Estimates for ideal, clean interfaces

| compound | method | remark | W_sep [J m⁻²] |
|---|---|---|---|
| R-3 Pd20Te7(11-20) on P63/mmc Ru(10-11) | ML-estimated r2SCAN+rVV10 | - | 3.59 |
| TiTe₂(0001)/monoclinic MoO₂(100) interface | ML-estimated r2SCAN+rVV10 | - | 0.48 |
| Ba₂Nb₅O₉(001)/SiSe₂(110) interface | ML-estimated r2SCAN+rVV10 | this method failed a lab check: work of separation | 0.68 |
| Ce(001) on KCl(001) (rock salt structure) | ML-estimated r2SCAN+rVV10 | this method failed a lab check: a work of adhesion's change between two substrates | 0.38 |
| P42/mnm IrO2(101) on Cmcm NbB(010) | ML-estimated r2SCAN+rVV10 | - | 5.34 |
| CaPtO₃(110)/Cu₂ZnGeS₄(110) interface | ML-estimated r2SCAN+rVV10 | - | 1.23 |
| CaS(100)/BeTe(100) interface | ML-estimated r2SCAN+rVV10 | - | 0.94 |
| Fd-3m NdPt2(111) on P63/m LaBr3(10-10) | ML-estimated r2SCAN+rVV10 | this method failed a lab check: work of separation | 0.87 |
| YCu₅(101̄0)/TaIr₃(100) interface | ML-estimated r2SCAN+rVV10 | - | 4.44 |
| KErS₂(101̄4)/KBrO₃(112̄0) interface | ML-estimated r2SCAN+rVV10 | - | 0.5 |
| ThCl₄(001)/AuI(001) interface | ML-estimated r2SCAN+rVV10 | - | 0.17 |
| As₂Se₃(010)/LiAlGe(110) interface | ML-estimated r2SCAN+rVV10 | - | 0.69 |
| Cu₃Au(100)/Ti(0001) interface | ML-estimated r2SCAN+rVV10 | - | 4.34 |
| YGe(111)/PtGe(101) interface | ML-estimated r2SCAN+rVV10 | - | 2.41 |
| P63/m Nb3S4(10-10) on P63/mcm Sc5Ge3(10-10) | ML-estimated r2SCAN+rVV10 | - | 2.42 |
| PtSn(101̄0)/Dy(0001) interface | ML-estimated r2SCAN+rVV10 | - | 2.91 |